Y₂MgAl₄TiO₁₂ [Pm, monoclinic] / ML-r2SCAN meta-GGA / m_e* 7.3 m0
Si15O8N14 [Cmc21] / ML-r2SCAN meta-GGA / m_e* 1.01 m0
Sr₂₁B₆N₂₀ [P2, monoclinic] / ML-r2SCAN meta-GGA / m_e* 0.45 m0
C17H12F4O [P-1] / ML-r²SCAN+rVV10 / m_e* 6.8 m0
Co₃OF₅ [Pmn2₁, orthorhombic] / ML-r²SCAN+U / m_e* 25.1 m0
Ba₇PbTa₃₂O₈₈ [P312, trigonal] / ML-r2SCAN meta-GGA / m_e* 3.3 m0
In₂AlPS₃ [Cm, monoclinic] / ML-r²SCAN+rVV10 / m_e* 0.244 m0
MgPTe₃ [C2/m, monoclinic] / ML-r²SCAN+rVV10 / m_e* 0.47 m0
YAgTeS [P3m1] / ML-r²SCAN+rVV10 / m_e* 0.98 m0
Sc₂Ti₆B₄O₂₁ [Pca2₁, orthorhombic] / ML-r²SCAN+rVV10 / m_e* 6.4 m0
Fr₂CuCdCl₆ [C2/m, monoclinic] / ML-r²SCAN+U / m_e* 9.6 m0
Na₂Hf(BO₃)₂ [R3̄, rhombohedral] / ML-r2SCAN meta-GGA / m_e* 0.77 m0
C₁₇H₁₃Cl₂NO₄ [P1̄, triclinic] / ML-r²SCAN+rVV10 / m_e* 9.1 m0
LiTlNd2Mo4O16 [C2/c] / ML-r2SCAN meta-GGA / m_e* 4.9 m0
EuAg₂SiS₄ [I222, orthorhombic] / ML-r²SCAN+rVV10 / m_e* 0.31 m0
K₂Li₂HfSiO₆ [Ccc2, orthorhombic] / ML-r2SCAN meta-GGA / m_e* 0.58 m0
CsRbNiH₄ [I4/mmm, tetragonal] / ML-r2SCAN meta-GGA / m_e* 1.01 m0
In₂Ga₄O₉ [P1̄, triclinic] / ML-r²SCAN+rVV10 / m_e* 0.254 m0
Ti2Ge3O9 [Immm] / ML-r²SCAN+U+rVV10 / m_e* 2.17 m0
Na₃YPu₂Se₆ [C2/m, monoclinic] / ML-r²SCAN+rVV10 / m_e* 18.1 m0
BaCdP4O12 [P21/c] / ML-r2SCAN meta-GGA / m_e* 0.57 m0
Zn₃Se₂Br₂ [P4̄m2, tetragonal] / ML-r2SCAN meta-GGA / m_e* 0.219 m0
TlAlSiO₄ [P6₃, hexagonal] / ML-r2SCAN meta-GGA / m_e* 0.85 m0
AgRuO(PO₄) [P2₁2₁2₁, orthorhombic] / ML-r²SCAN+rVV10 / m_e* 3.9 m0